# Output of a DFT surrogate for possibly hypothetical materials (not first-principles results)

Q: What does ML-r2SCAN with HSE06 band edges give for an O self-interstitial (O_i) in Li3NdOTeSe (P4/nmm) (defect formation energy minimized over growth conditions) (remark: further charges may be stable)?
A: The energy of formation for net charge +2 with the electron chemical potential at the VBM is 2.11 eV.

Q: What does ML-r2SCAN+rVV10 with HSE06 band edges give for a Se self-interstitial (Se_i) in bismuth selenide (R-3m) (defect formation energy minimized over growth conditions) (remark: further charges may be stable)?
A: The energy of formation for net charge +2 with the electron chemical potential at the VBM is 1.01 eV.

Task: estimate the ML-r2SCAN with HSE06 band edges result for substitutional Fe on the Sn site (Fe_Sn) in ZnIn2SnP4 (I-42m) (defect formation energy minimized over growth conditions) (remark: further charges may be stable).
Answer: energy of formation for net charge +2 with the electron chemical potential at the VBM 2.51 eV

Task: estimate the ML-r2SCAN with HSE06 band edges result for a missing Ge atom (V_Ge) in ZnIn2GeAs2P2 (P2/c) (defect formation energy minimized over growth conditions) (remark: further charges may be stable).
Answer: energy of formation for net charge +2 with the electron chemical potential at the VBM 1.48 eV